monoclinic Y₂InGaS₄ (yttrium indium gallium sulfide) in C2/c, no. 15 / ML-DFT-r2SCAN / mean phonon frequency: 158 cm-1
monoclinic O1 S3 Si2 in Cm, no. 8 / ML-r2SCAN+rVV10 / mean phonon frequency: 372 cm-1